Surrogate-model predictions

ML-HSE06 run on low quartz (SiO2), complex of a bromine-on-oxygen substitution and an yttrium-on-silicon substitution (remark: shallow levels aren't counted) finished: (+1/0) level relative to the valence band maximum = 1.47 eV
ML-predicted HSE06 run on wurtzite ZnO, complex of a potassium-on-zinc substitution and a magnesium-on-zinc substitution (remark: shallow levels aren't counted) finished: (+1/−1) level relative to the valence band maximum = 0.26 eV
ML-estimated HSE06 run on HfZrO4 (space group Pc), Be on Zr's site next to La on Hf's site, an ordered alloy (remark: shallow levels aren't counted) finished: (−1/−3) level relative to the valence band maximum = 1.88 eV
surrogate HSE06 run on o-HfO2 (space group No. 29), complex of iron at an interstitial site and iron at an interstitial site (remark: shallow levels aren't counted) finished: (+5/+4) level relative to the valence band maximum = 1.36 eV
ML-HSE06 run on C (space group No. 227), complex of a substitutional boron dopant and a substitutional chlorine dopant (remark: shallow levels aren't counted) finished: (+2/+1) level relative to the valence band maximum = 1.88 eV
ML-HSE06 run on anatase (TiO2), complex of an iron-on-titanium substitution and a zinc-on-titanium substitution (remark: shallow levels aren't counted) finished: (+2/+1) level relative to the valence band maximum = 0.65 eV
surrogate HSE06 run on α-BeO, complex of a zirconium-on-beryllium substitution and nitrogen at an interstitial site (remark: shallow levels aren't counted) finished: (−1/−2) level relative to the valence band maximum = 7.51 eV
ML-predicted HSE06 run on alpha-GaN, complex of a germanium-on-gallium substitution and a silicon-on-nitrogen substitution (remark: shallow levels aren't counted) finished: (+2/+1) level relative to the valence band maximum = 0.57 eV
ML-HSE06 run on diamond cubic Si (space group No. 227), complex of chlorine at an interstitial site and copper at an interstitial site (remark: shallow levels aren't counted) finished: (+1/0) level relative to the valence band maximum = 0.7 eV
surrogate HSE06 run on cubic GaP, complex of cobalt at an interstitial site and chromium at an interstitial site (remark: shallow levels aren't counted) finished: (+2/+1) level relative to the valence band maximum = 0.83 eV
surrogate HSE06 run on 4H-SiC (space group P63mc), Ga on Si's site next to Se on C's site (remark: shallow levels aren't counted) finished: (0/−1) level relative to the valence band maximum = 3 eV
ML-estimated HSE06 run on diamond-cubic Ge (space group Fd-3m), As on Ge's site next to interstitial Li (remark: shallow levels aren't counted) finished: (+2/0) level relative to the valence band maximum = 0.56 eV